Cu2GaAlS4 (I-4) by ML-r2SCAN+rVV10 => static ε$_r$ 8.6
In$_{0.63}$Mg$_{0.21}$W$_{0.16}$O$_{1.635}$ glass by ML-r2SCAN+rVV10 (remark: a learned potential made the glass) => energy of formation ΔE$_f$ -2.08 eV per atom
Se (I4$_1$/acd, no. 142), (310)-oriented surface by ML-r2SCAN+D4 => VBM depth below vacuum 5.31 eV
TeO$_3$ (Pbcn, no. 60), (001)-oriented surface by ML-r²SCAN => VBM depth below vacuum 8.22 eV